junction between Ga0.5In0.5As and Ga0.8125In0.1875P (substrate: GaAs(110)) by ML-HSE06 + spin-orbit coupling (remark: this method failed a lab check) → ΔE_c (second layer relative to the first layer) 0.50 eV
junction between Ga0.9375Al0.0625As and In0.3125Al0.6875As0.1875P0.8125 (substrate: GaAs(001)) by ML-HSE06 + spin-orbit coupling (remark: this method failed a lab check) → ΔE_c (second layer relative to the first layer) 0.02 eV
junction between Al0.375In0.625As and ZnTe0.125Se0.875 (substrate: InP(001)) by ML-HSE06 + spin-orbit coupling (remark: this method failed a lab check) → ΔE_c (second layer relative to the first layer) 0.24 eV
junction between InN and In0.25Al0.5625Ga0.1875N (substrate: GaN(10−10)) by ML-HSE06 + spin-orbit coupling (remark: this method failed a lab check) → ΔE_c (second layer relative to the first layer) 1.17 eV
Al0.75Ga0.25As0.375P0.625/In0.25Al0.5625Ga0.1875As on GaAs(001) by ML-HSE06 + spin-orbit coupling (remark: this method failed a lab check) → ΔE_c (second layer relative to the first layer) 0.32 eV
In0.375Ga0.625As0.8125P0.1875/MgS on InP(001) by ML-HSE06 + spin-orbit coupling (remark: this method failed a lab check) → ΔE_c (second layer relative to the first layer) 1.08 eV
junction between Sn0.125Si0.875 and Sn0.09375Si0.90625 (substrate: Si0.5Ge0.5(001)) by ML-HSE06 + spin-orbit coupling (remark: this method failed a lab check) → ΔE_c (second layer relative to the first layer) -0.05 eV
junction between Ga0.75In0.25P and Al0.1875Ga0.8125As0.5625P0.4375 (substrate: GaAs(001)) by ML-HSE06 + spin-orbit coupling (remark: this method failed a lab check) → ΔE_c (second layer relative to the first layer) 0.03 eV
junction between AlSb0.5As0.5 and Ge (substrate: InP(001)) by ML-HSE06 + spin-orbit coupling (remark: this method failed a lab check) → ΔE_c (second layer relative to the first layer) -0.57 eV
junction between Mg0.8125Hg0.1875S and Ga0.6875Al0.3125As (substrate: Ge(001)) by ML-HSE06 + spin-orbit coupling (remark: this method failed a lab check) → ΔE_c (second layer relative to the first layer) 0.39 eV
junction between Si0.46875Ge0.40625Sn0.125 and Sn0.09375Ge0.90625 (substrate: Si0.25Ge0.75(001)) by ML-HSE06 + spin-orbit coupling (remark: this method failed a lab check) → ΔE_c (second layer relative to the first layer) 0.06 eV
CdSe/ZnSe on Ge(110) by ML-HSE06 + spin-orbit coupling (remark: this method failed a lab check) → ΔE_c (second layer relative to the first layer) 0.72 eV
In0.5Al0.5As/AlAs0.3125Sb0.6875 on GaSb(001) by ML-HSE06 + spin-orbit coupling (remark: this method failed a lab check) → ΔE_c (second layer relative to the first layer) 0.58 eV
AlAs/In0.1875Al0.75Ga0.0625P on AlAs0.25P0.75(001) by ML-HSE06 + spin-orbit coupling (remark: this method failed a lab check) → ΔE_c (second layer relative to the first layer) -0.03 eV
junction between Se and Ge0.15625Si0.84375 (substrate: InP(001)) by ML-HSE06 + spin-orbit coupling (remark: this method failed a lab check) → ΔE_c (second layer relative to the first layer) -0.37 eV
junction between Al0.125In0.875P and GaP0.9375As0.0625 (substrate: GaAs(001)) by ML-HSE06 + spin-orbit coupling (remark: this method failed a lab check) → ΔE_c (second layer relative to the first layer) 0.03 eV
In0.125Ga0.875As0.125Sb0.875/GaAs0.0625Sb0.9375 on GaAs0.625Sb0.375(001) by ML-HSE06 + spin-orbit coupling (remark: this method failed a lab check) → ΔE_c (second layer relative to the first layer) 0.11 eV
junction between Ga0.875In0.125As and AlP0.0625As0.9375 (substrate: GaAs0.6875Sb0.3125(001)) by ML-HSE06 + spin-orbit coupling (remark: this method failed a lab check) → ΔE_c (second layer relative to the first layer) 0.38 eV
Zn0.4375Cd0.5625Se/Si on Si(001) by ML-HSE06 + spin-orbit coupling (remark: this method failed a lab check) → ΔE_c (second layer relative to the first layer) 0.11 eV
Al0.3125Ga0.6875As0.625Sb0.375/In0.125Al0.875As on GaSb(001) by ML-HSE06 + spin-orbit coupling (remark: this method failed a lab check) → ΔE_c (second layer relative to the first layer) 0.19 eV
junction between Zn0.4375Mg0.5625S0.25Se0.75 and Ga0.6875Al0.3125As (substrate: GaAs(001)) by ML-HSE06 + spin-orbit coupling (remark: this method failed a lab check) → ΔE_c (second layer relative to the first layer) 0.05 eV
Cd0.375Mg0.625Te/Hg0.5Mg0.5S0.25Te0.75 on GaSb(001) by ML-HSE06 + spin-orbit coupling (remark: this method failed a lab check) → ΔE_c (second layer relative to the first layer) -1.00 eV
junction between Ge0.0625Si0.9375 and Ge (substrate: GaAs0.875Sb0.125(001)) by ML-HSE06 + spin-orbit coupling (remark: this method failed a lab check) → ΔE_c (second layer relative to the first layer) 0.64 eV
junction between In0.5Ga0.5As0.75Sb0.25 and In0.0625Ga0.9375As0.125Sb0.875 (substrate: GaSb(001)) by ML-HSE06 + spin-orbit coupling (remark: this method failed a lab check) → ΔE_c (second layer relative to the first layer) 0.51 eV
junction between Ga0.5In0.5P and Ga0.0625Al0.9375As (substrate: GaAs0.5625P0.4375(001)) by ML-HSE06 + spin-orbit coupling (remark: this method failed a lab check) → ΔE_c (second layer relative to the first layer) -0.20 eV
junction between GaSb0.75As0.25 and CdS0.5Se0.3125Te0.1875 (substrate: InP(110)) by ML-HSE06 + spin-orbit coupling (remark: this method failed a lab check) → ΔE_c (second layer relative to the first layer) -0.57 eV
junction between GaAs and Ge0.21875Si0.78125 (substrate: GaAs(001)) by ML-HSE06 + spin-orbit coupling (remark: this method failed a lab check) → ΔE_c (second layer relative to the first layer) -0.47 eV
junction between In0.5Al0.4375Ga0.0625As and AlSb (substrate: AlAs(001)) by ML-HSE06 + spin-orbit coupling (remark: this method failed a lab check) → ΔE_c (second layer relative to the first layer) 0.02 eV
junction between AlP0.3125As0.6875 and Cd0.25Mg0.75S0.75Se0.25 (substrate: GaAs(001)) by ML-HSE06 + spin-orbit coupling (remark: this method failed a lab check) → ΔE_c (second layer relative to the first layer) -0.04 eV
junction between Al0.875Ga0.125As0.5P0.5 and InAs (substrate: AlAs(110)) by ML-HSE06 + spin-orbit coupling (remark: this method failed a lab check) → ΔE_c (second layer relative to the first layer) -0.62 eV
junction between InAs and CdSe0.4375S0.5625 (substrate: GaSb(001)) by ML-HSE06 + spin-orbit coupling (remark: this method failed a lab check) → ΔE_c (second layer relative to the first layer) 0.37 eV
junction between AlP0.125As0.875 and Ge (substrate: ZnSe(001)) by ML-HSE06 + spin-orbit coupling (remark: this method failed a lab check) → ΔE_c (second layer relative to the first layer) 0.09 eV